Approximate values: calculated results with some random noise added.

Based on approximate HSE, the interfacial segregation energy relative to bulk AlAs for Be in place of Al or Ga at the interface of AlAs on GaAs(001) (1.56×10¹⁴ per cm²) is estimated at -0.35 eV.
Result for interstitial copper at the interface of Si0.5Ge0.5 grown on (111)-oriented silicon (1.95 × 10¹⁴ atoms per square centimeter) (remark: another sort of site lies lower; the alloy is an ordered stand-in), approximate r²SCAN level, interfacial segregation energy relative to bulk Si0.5Ge0.5: -0.28 eV.
In this work, the interfacial segregation energy relative to bulk InP for S in place of As or P at the interface of In0.5Al0.5As on InP(001) (1.43×10¹⁴ per cm²) at the approximate r²SCAN level is about -0.02 eV.
The entry for Br_i at the Si/Si0.75Ge0.25(001) heterointerface (1.66 × 10¹⁴ atoms per square centimeter) (remark: the alloy is an ordered stand-in) records the approximate HSE interfacial segregation energy relative to bulk Si0.75Ge0.25 as about 0.0 eV.
The short answer is that the approximate r²SCAN ΔE_seg (bulk Si → interface) for Se in place of Ge or Si at the interface of Ge on Si(110) (1.59×10¹⁴ per cm²) is -0.08 eV.
For reference, the approximate r²SCAN ΔE_seg (bulk Si → interface) for substitutional Te on Ge or Si sites at the Si0.5Ge0.5/Si(110) interface (0.6 × 10¹⁴ atoms per square centimeter) (remark: the alloy is an ordered stand-in) is about -0.04 eV.
Turning to B replacing Ga or In at the interface of In0.5Ga0.5P grown on GaAs(001) (0.78 × 10¹⁴ atoms per square centimeter), the approximate r²SCAN interfacial segregation energy relative to bulk In0.5Ga0.5P amounts to 0.0 eV.
Next is S substituting for N at the In0.25Ga0.75N/GaN(0001) heterointerface (0.95 × 10¹⁴ atoms per square centimeter), where approximate r²SCAN puts the interfacial segregation energy relative to bulk GaN at about -0.61 eV.
Density functional theory with approximate r²SCAN puts the ΔE_seg (bulk Ge → interface) for antimony substituted for germanium or silicon at the interface of Ge grown on Si(001) (0.84 × 10¹⁴ atoms per square centimeter) at about -0.1 eV.
Applied to O substituting for N at the Al0.25Ga0.75N/GaN(0001) heterointerface (0.95 × 10¹⁴ atoms per square centimeter), approximate r²SCAN gives the interfacial segregation energy relative to bulk Al0.25Ga0.75N as about 0.0 eV.
The table lists the approximate r²SCAN ΔE_seg (bulk Si → interface) for Li_i at the Ge/Si(110) heterointerface (0.8 × 10¹⁴ atoms per square centimeter) as -0.06 eV.
Going by approximate HSE, the interfacial segregation energy relative to bulk In0.5Al0.5P for In0.5Al0.5P on In0.5Ga0.5P(001) with Cu incorporated interstitially at the interface (1.55 × 10¹⁴ atoms per square centimeter) should be about 0.06 eV.
Approximate r²SCAN | the Ge/Si0.25Ge0.75(001) heterojunction with an interfacial Ge or Si atom replaced by B (0.79 × 10¹⁴ atoms per square centimeter) (remark: the alloy is an ordered stand-in) | ΔE_seg (bulk Ge → interface) | about 0.0 eV
If you need the interfacial segregation energy relative to bulk Si0.75Ge0.25 for Mg in place of Ge or Si at the interface of Si0.75Ge0.25 on Si(001) (1.69×10¹⁴ per cm²) (remark: the alloy is an ordered stand-in), approximate r²SCAN gives about 0.09 eV.
